Calculated results with some random noise added

| Compound | Case | Functional | Complex binding energy (isolated defects minus complex) for EF at the CBM [eV] |
|---|---|---|---|
| hexagonal boron nitride | V_N-Hᵢ | approximate HSE06 hybrid DFT | 0.45 |